Estimated by a model fitted to DFT

P-43m Cu3TaSe4(100) on Pbca PdS2(001); ML-estimated r2SCAN+rVV10; work of separation: 0.58 J/m^2
Ta₂GaC (0001)/Co₂Si (101) interface; ML-estimated r2SCAN+rVV10; work of separation: 5.74 J/m^2
Ga(010) on LaInO3(100) (orthorhombic perovskite structure); ML-estimated r2SCAN+rVV10 (remark: this method failed a lab check: a work of adhesion's change between two substrates); work of separation: 1.47 J/m^2
P63/mmc Hf2S(0001) on P63mc MoN(10-10); ML-estimated r2SCAN+rVV10; work of separation: 4.68 J/m^2